# Surrogate-model predictions for possibly hypothetical materials (not calculations)

* Zn₃As₂ [I4₁/acd], Sb_As, at the chemical potential limit most favorable to the defect: ML-r2SCAN with HSE06 band edges (remark: further charges may be stable) defect formation energy at mid-gap 0.33 eV
* CdSe₁₋ₓTeₓ (x = 0.875)–Hg₀.₃₁₂₅Cd₀.₆₈₇₅Se₀.₁₂₅Te₀.₈₇₅ heterointerface, pseudomorphic on InSb(110): ML-HSE06 + spin-orbit coupling (remark: this method failed a lab check) barrier height for holes going from the first layer to the second layer -0.17 eV